# Learned estimates of DFT results for real and hypothetical materials

Ru2Si on 4H-SiC(000-1) / ML-DFT-r2SCAN / interfacial energy 1.46 J/m2
TiRe on top of gallium nitride (10-10) / ML-r2SCAN with HSE06 band edges (remark: this method failed a lab check) / Ec − EF at the interface 0.65 eV